Estimates, from a fitted model

Columns: ML-estimated heat of formation [eV/atom]; ML-estimated tensile modulus [GPa]; ML-estimated bulk modulus [GPa]
Sr2KSiHO5, -2.84, 87, 66
Ga12MnC5O18, -1.81, 132, 130
Br5Mo, -0.57, 16.7, 11
SrH4SO6, -1.75, 38.8, 41
Si7Ir4, -0.56, 218, 210
Mg3Zn, -0.07, 64, 42
Ca0.71Eu0.29ZrO3, -3.69, 213, 150
InZn, -0.04, 29.7, 53